Machine-learning estimates, not calculations

At the surrogate hybrid DFT (HSE06) level, In migration by the vacancy mechanism in HfO2 (space group Pca21) (polar orthorhombic, on Hf's site, paired with a vacancy of Hf, charge -5) shows a migration barrier of 2.48 eV.
According to ML-predicted hybrid DFT (HSE06), the Al-Se pair (Al$_{\mathrm{Si}}$–Se$_{\mathrm{N}}$) in Si$_{2}$N$_{2}$O (space group No. 36) (remark: shallow levels aren't counted) has a transition level (-2/0) above E$_{v}$ of 5.67 eV.
According to ML-predicted hybrid DFT (HSE06), the As-Sc pair (As$_{\mathrm{Si}}$–Sc$_{\mathrm{Si}}$) in quartz (SiO$_{2}$) (space group No. 154) has an E$_{b}$ (As$_{\mathrm{Si}}^{-1}$ + Sc$_{\mathrm{Si}}^{-1}$ → (As$_{\mathrm{Si}}$-Sc$_{\mathrm{Si}}$)$^{-2}$, positive = bound) of -0.52 eV.
At the ML-estimated hybrid DFT (HSE06) level, the O-Mn pair (O$_{\mathrm{C}}$–Mn$_{\mathrm{i}}$) in diamond (C) shows an E$_{b}$ (O$_{\mathrm{C}}^{-1}$ + Mn$_{\mathrm{i}}^{0}$ → (O$_{\mathrm{C}}$-Mn$_{\mathrm{i}}$)$^{-1}$, positive = bound) of 5.73 eV.
At the surrogate DFT (r2SCAN) level, C interstitial migration in β-Si$_{3}$N$_{4}$ (q=-2) shows a migration barrier of 0.97 eV.
At the surrogate hybrid DFT (HSE06) level, Hf on Ga's site next to interstitial Ni in beta-Ga2O3 (space group C2/m) shows an E$_{b}$ (Hf$_{\mathrm{Ga}}^{+1}$ + Ni$_{\mathrm{i}}^{0}$ → (Hf$_{\mathrm{Ga}}$-Ni$_{\mathrm{i}}$)$^{+1}$, positive = bound) of 0.05 eV.
At the estimated hybrid DFT (HSE06) level, the Ga-N pair (Ga$_{\mathrm{Si}}$–N$_{\mathrm{Si}}$) in 4H-SiC shows an E$_{b}$ (Ga$_{\mathrm{Si}}^{-1}$ + N$_{\mathrm{Si}}^{+1}$ → (Ga$_{\mathrm{Si}}$-N$_{\mathrm{Si}}$)$^{0}$, positive = bound) of 0.74 eV.
According to ML-predicted hybrid DFT (HSE06), Cl on N's site next to interstitial Ni in wurtzite AlN (space group P63mc) (remark: shallow levels aren't counted) has an acceptor ionization energy (-1/0) of 5.48 eV.
According to estimated hybrid DFT (HSE06), the Zn-Fe pair (Zn$_{\mathrm{In}}$–Fe$_{\mathrm{i}}$) in zincblende InP (space group No. 216) has an E$_{b}$ (Zn$_{\mathrm{In}}^{-1}$ + Fe$_{\mathrm{i}}^{+1}$ → (Zn$_{\mathrm{In}}$-Fe$_{\mathrm{i}}$)$^{0}$, positive = bound) of 0.59 eV.
According to surrogate hybrid DFT (HSE06), the Bi-Ni pair (Bi$_{\mathrm{Ge}}$–Ni$_{\mathrm{i}}$) in diamond-cubic Ge (space group No. 227) has an E$_{b}$ (Bi$_{\mathrm{Ge}}^{+1}$ + Ni$_{\mathrm{i}}^{0}$ → (Bi$_{\mathrm{Ge}}$-Ni$_{\mathrm{i}}$)$^{+1}$, positive = bound) of -0.1 eV.
According to ML-hybrid DFT (HSE06), the B-Be pair (B$_{\mathrm{Sr}}$–Be$_{\mathrm{Sr}}$) in antiferrodistortive SrTiO$_{3}$ (remark: shallow levels aren't counted) has a transition level (-1/+1) above E$_{v}$ of 3.17 eV.
At the ML-predicted hybrid DFT (HSE06) level, I on O's site next to Sc on Sn's site in alpha-SnO (space group P4/nmm) shows an E$_{b}$ (I$_{\mathrm{O}}^{+1}$ + Sc$_{\mathrm{Sn}}^{-1}$ → (I$_{\mathrm{O}}$-Sc$_{\mathrm{Sn}}$)$^{0}$, positive = bound) of 0.59 eV.
According to ML-predicted hybrid DFT (HSE06), the Al-Ga pair (Al$_{\mathrm{B}}$–Ga$_{\mathrm{B}}$) in h-BN (space group No. 194) has an E$_{b}$ (neutral pair from neutral constituents, positive = bound) of -0.1 eV.
At the ML-predicted DFT (r2SCAN) level, Ta interstitial migration in θ-Al$_{2}$O$_{3}$ (q=+1) shows a migration barrier of 1.05 eV.
According to estimated hybrid DFT (HSE06), the In-Sn pair (In$_{\mathrm{Mo}}$–Sn$_{\mathrm{Mo}}$) in 2H-MoS$_{2}$ (space group No. 194) has an E$_{b}$ (In$_{\mathrm{Mo}}^{-1}$ + Sn$_{\mathrm{Mo}}^{-1}$ → (In$_{\mathrm{Mo}}$-Sn$_{\mathrm{Mo}}$)$^{-2}$, positive = bound) of -0.12 eV.
According to ML-estimated hybrid DFT (HSE06), the P-C pair (P$_{\mathrm{Si}}$–C$_{\mathrm{i}}$) in c-Si has an E$_{b}$ (neutral pair from neutral constituents, positive = bound) of 0.99 eV.